Estimated by a model fitted to DFT

With ML-r2SCAN+rVV10, we obtain for a Cs₂P₃(001) [Fmmm]/WSe₂(0001) [P6₃/mmc] junction a work of separation W_sep of 0.21 J m-2. With ML-r2SCAN+rVV10, we obtain for a LaMg₃(110) [Fm-3m]/WC(10-10) [P-6m2] junction a work of separation W_sep of 3.25 J m-2. Calculations on a BaNbO₃(100) [Pm-3m]/KZnF₃(100) [Pm-3m] junction with ML-r2SCAN+rVV10 (remark: this method failed a lab check: work of separation) yield a work of separation W_sep of 2.23 J m-2. Calculations on a Th(111) [Fm-3m]/LaB₆(111) [Pm-3m] junction with ML-r2SCAN+rVV10 yield a work of separation W_sep of 2.43 J m-2. With ML-r2SCAN+rVV10, we obtain for Fm-3m SrCl2(110) on I-42m Cu2HgSiTe4(110) a work of separation W_sep of 0.38 J m-2. Calculations on a Tc(0001) [P6₃/mmc]/MnPt(001) [P4/mmm] junction with ML-r2SCAN+rVV10 yield a work of separation W_sep of 4.52 J m-2. With ML-r2SCAN+rVV10, we obtain for a FeAl₆(001) [Cmcm]/Ta₅B₆(010) [Cmmm] junction a work of separation W_sep of 4 J m-2. With ML-r2SCAN+rVV10, we obtain for P21/c Co2Al9(011) on Pm-3m ZrRu(111) a work of separation W_sep of 4.81 J m-2.